Output of a DFT surrogate for materials that may not exist:

We ran ML-r2SCAN on the (001) surface of TaMg in Imma and found that its work function is 3.57 eV.